film of CoSn<sub>2</sub> on 6H-SiC(000-1) / ML-r2SCAN with HSE06 band edges (remark: this method failed a lab check) / n-type Schottky barrier 1.39 eV
Co<sub>3</sub>Cr<sub>2</sub>Rh<sub>3</sub> (space group Pmmm, #47) / ML-r2SCAN / Drude plasma energy ħΩ_p 4.73 eV
CoAl(110)/Sr-terminated orthorhombic perovskite-type SrSnO<sub>3</sub>(010) / ML-r2SCAN+rVV10 (remark: this method failed a lab check) / work of separation (WoS) 0.95 J m⁻²
BeV<sub>2</sub> (100) surface (space group I4/mcm, #140) / ML-r2SCAN / WF 3.97 eV
AgBeLiS<sub>4</sub>Si (space group Pc, #7), H<sub>i</sub> center, in the growth that favours it most / ML-r2SCAN+rVV10 with HSE06 band edges (remark: further charges may be stable) / formation energy with the Fermi level at midgap 2.00 eV
a-SnO<sub>2</sub>–La<sub>2</sub>O<sub>3</sub> (72.6 mol% SnO<sub>2</sub>, 27.4 mol% La<sub>2</sub>O<sub>3</sub>) / ML-r2SCAN+rVV10 (remark: a learned potential made the glass) / formation energy -2.58 eV/atom
Ge<sub>9</sub>Se<sub>8</sub>Sn<sub>3</sub>Te<sub>4</sub> (space group C2/m, #12) / ML-r2SCAN+rVV10 / estimated E<sub>gap</sub> 0.19 eV
HgBe7Te8 (space group C2), interstitial H / an ML model of the study of a defect (r2SCAN, against HSE06's band edges) (remark: further charges may be stable) / formation energy of the defect with the Fermi level at mid-gap, under growth conditions that favour it 1.63 eV
Al<sub>3</sub>Sc(111)/monoclinic tungsten trioxide-type WO<sub>3</sub>(−101) / ML-r2SCAN+rVV10 (remark: this method failed a lab check) / work of separation (WoS) 1.49 J m⁻²
Pr<sub>2</sub>Se<sub>2</sub>Te (001) surface (space group I-42d, #122), from the bulk band edges / ML-HSE06 (remark: 4f levels left out) / ionization energy 5.76 eV
Mg<sub>6</sub>N<sub>4</sub>P (space group I4/mmm, #139) / ML-r2SCAN / ρ(300 K) 44.8 μΩ·cm
a-Te<sub>77</sub>Ge<sub>13</sub>As<sub>10</sub> / ML-HSE06 (remark: a learned potential made the glass) / estimated E<sub>g</sub> (without band tails) 1.26 eV
AgHfPd<sub>2</sub>ScSn (space group R3m, #160) / ML-r2SCAN / K<sub>0</sub> 128 GPa
Dy<sub>2</sub>Ge<sub>2</sub>Mg (110) surface (space group P4/mbm, #127) / an ML model of the study of adsorption in HSE06+D4 (starting from r2SCAN's structures) / adsorption energy E<sub>ads</sub> of CO calculated using HSE06 with the D4 dispersion correction -1.81 eV
Sr0.5Pb0.5Hf0.25Ti0.75O3/PbTiO3 on AgNbO3(001) / an ML model of a dielectric-dependent hybrid+SOC (remark: this method failed a lab check) / VBO (Sr<sub>0.5</sub>Pb<sub>0.5</sub>Hf<sub>0.25</sub>Ti<sub>0.75</sub>O<sub>3</sub> relative to PbTiO<sub>3</sub>) -0.16 eV
C<sub>26</sub>H<sub>48</sub>N<sub>2</sub>O<sub>4</sub> (001) surface (space group P-1, #2), from the bulk band edges / ML-r2SCAN / ionization energy 4.60 eV
a-In<sub>0.79</sub>Zr<sub>0.18</sub>Nb<sub>0.03</sub>O<sub>0.95</sub>N<sub>0.45</sub> / ML-r2SCAN with HSE06's shift (remark: a learned potential made the glass; this method failed a lab check) / estimated Tauc bandgap E<sub>g</sub> 2.16 eV
Zn3Au (space group Pm-3m) / ML-r2SCAN / K<sub>0</sub> 107 GPa
F<sub>6</sub>NiRb<sub>2</sub> (space group P-3m1, #164) / ML-HSE06 / estimated E<sub>gap</sub> 4.44 eV
Cs<sub>3</sub>O<sub>4</sub>Sc (space group Pnma, #62) / ML-r2SCAN+rVV10 / hole eff. mass 8.6 m_0
a-Bi<sub>2</sub>O<sub>3</sub>-Y<sub>2</sub>O<sub>3</sub> (molar ratio 62:38) / ML-r2SCAN+rVV10 (remark: a learned potential made the glass) / formation energy -2.26 eV/atom
LaO<sub>24</sub>Y<sub>15</sub> (space group C2, #5) / ML-r2SCAN / G 64 GPa
Rh(001)/β-NaFeO2-type MgSiN<sub>2</sub>(100) / ML-r2SCAN+rVV10 with HSE06 band edges / n-type Schottky barrier 3.45 eV
MgPRe<sub>2</sub> (space group Pnma, #62) / ML-r2SCAN / Drude plasma energy ħΩ_p 2.85 eV